Predictions of a model fitted to DFT for known or invented materials.

According to ML-r²SCAN, an amorphous SiO₂/HfO₂ gate stack with 50% Be–50% Ra oxide dipole layer (remark: a learned potential made the glass; this method failed a lab check; the HfO2 is largely crystalline) has a threshold voltage shift ΔV_th of -0.67 V.